Compound  Symmetry  Case  Functional  Remark  Result
Ba2CaCu3O6  P4/mmm  (111) surface  ML-r2SCAN  -  work function φ 3.83 eV
SmMn₂O₂(AsO₄)  #62  -  ML-r²SCAN+U  -  effective mass of electrons 0.49 m₀
LiH₄IO₆·H₂O  #2  -  ML-HSE06  -  predicted energy gap 4.71 eV
RhO₂/CdTe (110) metal-semiconductor junction  -  -  ML-r2SCAN  -  interfacial energy -0.41 J/m2
MgGaSbS  R3m  Mg migration by the vacancy mechanism, charge: 2, path: the easiest  ML-r²SCAN+rVV10 on a learned potential's paths  -  diffusion barrier 0.95 eV
Im-3m Cr (111)/P4₂/mnm RuIn₃ (001) contact  -  -  ML-r²SCAN+rVV10 with HSE06 band edges  this method failed a lab check  n-type Schottky barrier height 0.30 eV
Ca₃Al₂Si₃S₁₂  #230  aluminum-on-calcium antisite defect, in the growth that favours it most  ML-r²SCAN with HSE06 band edges  further charges may be stable  formation energy for EF in the middle of the band gap 1.11 eV
Y₂ZrTi₃Zn₃₆Pt₉  #123  (112) surface plane  ML-PBEsol  -  E_surf 1.48 J/m2
amorphous Al44La36Si20 oxide  -  -  ML-r²SCAN+rVV10  a learned potential made the glass  formation energy per atom (E_form) -3.41 eV per atom
Gd₂CuTiO₆  #1  -  ML-r²SCAN+U, with HSE06's ε∞  -  static relative permittivity 22.4
BaAg2SeS  I4cm  -  ML-r2SCAN  -  formation enthalpy -1.05 eV per atom
NbNi4Ir5  P4/mmm  -  ML-r2SCAN  -  compression modulus 287 GPa